Surrogate-model predictions

We ran ML-predicted r2SCAN+rVV10 on Fd-3m YRh2(100) on Pm-3m Pd3Sn(100) and found that its interface separation energy is 3.58 J/m2.
When a TaSb2 (001)/Ac (111) stack is calculated with ML-predicted r2SCAN+rVV10, the interface separation energy is 2.21 J/m2.
We ran ML-predicted r2SCAN+rVV10 on an IrO2 (101)/fcc Co (111) stack and found that its interface separation energy is 3.31 J/m2.
We ran ML-predicted r2SCAN+rVV10 on an InGaO3 (10-12)/YNiBi (100) stack and found that its interface separation energy is 2.19 J/m2.
We ran ML-predicted r2SCAN+rVV10 on an YGe3 (010)/Ho2O2Se (0001) stack (remark: this method failed a lab check: work of separation) and found that its interface separation energy is 1.65 J/m2.
When P63/m Ti3Se4(10-10) on Fm-3m LaH2(111) is calculated with ML-predicted r2SCAN+rVV10, the interface separation energy is 1.45 J/m2.
We ran ML-predicted r2SCAN+rVV10 on a HfTe2 (0001)/Nb4O5 (201) stack and found that its interface separation energy is 0.7 J/m2.
When C2/m Al2O3(100) on Fm-3m BaO(100) is calculated with ML-predicted r2SCAN+rVV10, the interface separation energy is 0.91 J/m2.
When an AlInN2 (100) [wurtzite (11-20)]/K2PtS2 (011) stack is calculated with ML-predicted r2SCAN+rVV10, the interface separation energy is 0.65 J/m2.
When Cr (110) on a Ta-terminated TaB2 (0001) (aluminium diboride type) substrate is calculated with ML-predicted r2SCAN+rVV10 (remark: this method has passed no lab check, and failed one on pairs that react), the work of interfacial separation per unit area is 5.01 J/m2.
When Fm-3m Cu(110) on P4/mmm Ba2Nb5O9(001) is calculated with ML-predicted r2SCAN+rVV10, the interface separation energy is 1.47 J/m2.
When a NbP (001)/NbB2 (10-11) stack is calculated with ML-predicted r2SCAN+rVV10, the interface separation energy is 3.82 J/m2.
When a Ru (0001)/CsBr (110) stack is calculated with ML-predicted r2SCAN+rVV10 (remark: this method failed a lab check: work of separation), the interface separation energy is 0.63 J/m2.
We ran ML-predicted r2SCAN+rVV10 on a Bi (01-12)/Pb (100) stack and found that its interface separation energy is 0.77 J/m2.
When a Sb2Te (0001)/CoAl (111) stack is calculated with ML-predicted r2SCAN+rVV10, the interface separation energy is 2.83 J/m2.
When a Ni3B (001)/AlGaN2 (010) [wurtzite (10-10)] stack is calculated with ML-predicted r2SCAN+rVV10 (remark: this method failed a lab check: work of separation), the interface separation energy is 3.65 J/m2.